Predictions of a model fitted to DFT for materials that may not exist (not simulated directly):

Crystal; System; Method; Remark; Acceptor ionization energy (0/−) [eV]
X1-Gd2SiO5; Si-on-O antisite defect; ML-r2SCAN with HSE06 band edges; further charges may be stable; 3.86